Within ML-r2SCAN+rVV10, glassy Y0.59B0.26Ca0.15O0.61N0.54 (remark: a learned potential made the glass) is found to have a density of 4.31 g/cm^3. Within ML-hybrid DFT (HSE06), hydrogen at an interstitial site (H_i) in Li2TaNbO6 (lithium tantalum niobium oxide) in R3 (remark: further charges may be stable) is found to have a (-/0) charge transition level above the VBM of 4.64 eV.